Estimated by a model fitted to DFT

With ML-predicted HSE06, we obtain for an arsenic–arsenic defect pair (As(N)–As(N)) in AlN a complex binding energy for neutral pair from neutral constituents (energy cost of separating the pair) of 0.03 eV.

With surrogate HSE06, we obtain for a hafnium–hydrogen defect pair (Hf(B)–H(i)) in hexagonal BN a complex binding energy for (Hf(B)–H(i))^× formed from Hf(B)^• + H(i)′ (energy cost of separating the pair) of 2.76 eV.

Calculations on an aluminum–beryllium defect pair (Al(Cd)–Be(Cd)) in CdTe with ML-estimated HSE06 yield a complex binding energy for Fermi energy at the conduction band edge (energy cost of separating the pair) of 0.04 eV.

With estimated HSE06, we obtain for a scandium–vacancy defect pair (Sc(Si)–V(Ge)) in zinc blende Si0.5Ge0.5 (ordered alloy structure) a complex binding energy for neutral pair from neutral constituents (energy cost of separating the pair) of 1.53 eV.

Calculations on a nitrogen–palladium defect pair (N(Ge)–Pd(Ge)) in Ge with estimated HSE06 yield a complex binding energy for Fermi energy at mid-gap (energy cost of separating the pair) of 1.43 eV.

Calculations on an aluminum–iron defect pair (Al(Zn)–Fe(Zn)) in ZnSe with ML-predicted HSE06 yield a complex binding energy for Fermi energy at the valence band edge (energy cost of separating the pair) of -0.17 eV.

Calculations on a sulfur–zirconium defect pair (S(O)–Zr(Y)) in bixbyite Y2O3 with estimated HSE06 yield a complex binding energy for (S(O)–Zr(Y))′ formed from S(O)^× + Zr(Y)′ (energy cost of separating the pair) of 0.71 eV.

With ML-predicted HSE06, we obtain for a cadmium–niobium defect pair (Cd(Ga)–Nb(Ga)) in GaN a complex binding energy for neutral pair from neutral constituents (energy cost of separating the pair) of 2.92 eV.

Calculations on P migration by the vacancy mechanism in SrTiO3 (I4/mcm) (tetragonal, on O's site, paired with a vacancy of O, charge +1) with ML-r2SCAN yield a migration barrier of 1.33 eV.

Calculations on Ag on Hf's site next to Ba on Hf's site in monoclinic HfO2 (P21/c) with ML-estimated HSE06 yield a complex binding energy for (Ag(Hf)–Ba(Hf))′′′′′ formed from Ag(Hf)′′′ + Ba(Hf)′′ (energy cost of separating the pair) of -0.67 eV.

Calculations on a scandium–titanium defect pair (Sc(Hf)–Ti(Zr)) in ordered Hf0.5Zr0.5O2 (#7) (ordered alloy structure) with ML-estimated HSE06 (remark: shallow levels aren't counted) yield a (2-/-) thermodynamic transition level below the conduction band edge of 1.61 eV.

With ML-HSE06, we obtain for a calcium–zinc defect pair (Ca(In)–Zn(In)) in bixbyite In2O3 (remark: shallow levels aren't counted) a (0/+) thermodynamic transition level above the valence band edge of 0.61 eV.

Calculations on Ti on Si's site next to interstitial Si in diamond cubic Si (Fd-3m) with estimated HSE06 yield a complex binding energy for (Ti(Si)–Si(i))^•• formed from Ti(Si)^× + Si(i)^•• (energy cost of separating the pair) of 0.92 eV.

Calculations on a rhenium–vacancy defect pair (Re(W)–V(S)) in tungstenite (WS2) (#194) with estimated HSE06 yield a complex binding energy for (Re(W)–V(S))′ formed from Re(W)^× + V(S)′ (energy cost of separating the pair) of 0.91 eV.

With estimated HSE06, we obtain for a selenium–silicon defect pair (Se(C)–Si(C)) in C (#227) a complex binding energy for (Se(C)–Si(C))^• formed from Se(C)^• + Si(C)^× (energy cost of separating the pair) of -0.85 eV.

Calculations on antimony diffusing interstitially in zinc blende ZnS (#216) (q=+2) with ML-HSE06 yield a migration barrier of 0.91 eV.

Calculations on C on Zr's site next to Y on Zr's site in monoclinic ZrO2 (P21/c) with surrogate HSE06 yield a complex binding energy for neutral pair from neutral constituents (energy cost of separating the pair) of 1.16 eV.

With surrogate r2SCAN, we obtain for selenium diffusing interstitially in wurtzite BeO (#186) (q=-2) a migration barrier of 1.24 eV.

With ML-HSE06, we obtain for Si on O's site next to a vacancy of Sn in rutile SnO2 (P42/mnm) (remark: shallow levels aren't counted) a (0/2+) thermodynamic transition level above the valence band edge of 2.34 eV.

Calculations on a silver–aluminum defect pair (Ag(Si)–Al(Si)) in Si2N2O (#36) with estimated HSE06 (remark: shallow levels aren't counted) yield a (3-/2-) thermodynamic transition level above the valence band edge of 3.26 eV.

Calculations on iron diffusing interstitially in θ-Al2O3 (#12) (q=+2) with ML-estimated HSE06 yield a migration barrier of 0.56 eV.

Calculations on a gallium–nickel defect pair (Ga(i)–Ni(i)) in beta-Ga2O3 (#12) with ML-HSE06 yield a complex binding energy for (Ga(i)–Ni(i))^• formed from Ga(i)^• + Ni(i)^× (energy cost of separating the pair) of 0.42 eV.

With ML-HSE06, we obtain for a barium–magnesium defect pair (Ba(Zn)–Mg(Ga)) in ZnGaInO4 (#10) (ordered alloy structure) (remark: shallow levels aren't counted) a (0/+) thermodynamic transition level above the valence band edge of 0.43 eV.

Calculations on As on Zn's site next to Hf on Zn's site in ZnTe (F-43m) with estimated HSE06 (remark: shallow levels aren't counted) yield a (2+/3+) thermodynamic transition level above the valence band edge of 0.46 eV.